Estimated by a model fitted to DFT

## α-Al2O3 (space group R-3c), Cl interstitial in the first coordination shell of the Sn-on-Al substitution
surrogate HSE06 results
charge-conserving binding energy for Sn_Al(+1) + Cl_i(+1) → Sn_Al–Cl_i(+2): -0.22 eV

## ZrO2 (space group P21/c), Zn migration by the vacancy mechanism, monoclinic, on Zr's site, paired with a vacancy of Zr, charge -4
ML-estimated r2SCAN results
migration barrier: 2.52 eV

## alpha-GaN, Mg substituting for Ga next to Y replacing a Ga atom
ML-estimated HSE06 results
binding energy (positive if they attract) (Fermi level at the conduction band's bottom): 0.01 eV

## SiC (space group P63mc), H migration by the vacancy mechanism, 4H, on Si's site, paired with a vacancy of Si, charge +1
ML-estimated r2SCAN results
migration energy: 3.34 eV

## hafnon (HfSiO4), Sn_Hf-Y_Si complex
ML-HSE06 results
charge-conserving binding energy for Sn_Hf(0) + Y_Si(+2) → Sn_Hf–Y_Si(+2): 0.43 eV

## cubic Y2O3 (space group Ia-3), extra N atom between lattice sites in the first coordination shell of Ag on the Y sublattice
ML-estimated HSE06 results
remark: shallow levels aren't counted
0/-1 thermodynamic level (from VBM): 2.39 eV

## SiGe, ordered as zinc blende (the real alloy is random), single K interstitial adjacent to one C atom in place of a host Ge atom
ML-HSE06 results
neutral complex dissociation energy: 0.01 eV

## rutile TiO2, S occupying one O site directly beside the Ga_Ti substitutional defect
surrogate HSE06 results
stabilization energy of the pair in Ga_Ti(-1) + S_O(+2) → Ga_Ti–S_O(+1): 0.51 eV

## monoclinic HfO2, 1NN complex of the Mg-on-Hf substitution with Be at an interstitial site
ML-predicted HSE06 results
remark: shallow levels aren't counted
E(0/-2) − E_VBM: 5.02 eV

## InGaZnO4 (space group P2/m), Nb on Zn's site next to Y on In's site, an ordered alloy
surrogate HSE06 results
remark: shallow levels aren't counted
transition level above valence band (+2/+1): 2.62 eV

## zinc-blende CdTe, vacancy-assisted N on Te sites (with V_Te) in the +2 charge state
estimated r2SCAN results
migration barrier: 1.42 eV

## Si2N2O (space group Cmc21), Ga at an O site next to Hf replacing a Si atom
surrogate HSE06 results
binding energy of the complex formed via Ga_O(+1) + Hf_Si(0) → Ga_O–Hf_Si(+1): 1.17 eV

## cubic BN, substitutional Se on the N sublattice diffusing with a N vacancy, q = +2
estimated r2SCAN results
migration barrier: 7.51 eV

## Hf0.5Zr0.5O2 in hafnia's polar orthorhombic form, with Hf and Zr in alternate (001) planes, nearest-neighbour configuration of a single O interstitial and the K interstitial
estimated HSE06 results
complex binding energy with E_F at the host's own trapped hole's level: -0.69 eV

## rhombohedral YOF, interstitial Sn atoms with charge +4
estimated r2SCAN results
hopping barrier for long-range diffusion: 2.63 eV

## CaF2, S on interstitial sites [-2], fluorite-type
ML-predicted HSE06 results
activation energy for migration: 1.01 eV